| formula | symmetry | method | result |
|---|---|---|---|
| K6ZnP5 | Pmmn | ML-r2SCAN+rVV10 | plasma frequency ω$_{p}$ 1.0 eV |
| Br1 Cl5 Rb2(010) surface | No. 11 | ML-r²SCAN | valence band maximum below the vacuum level 6.7 eV |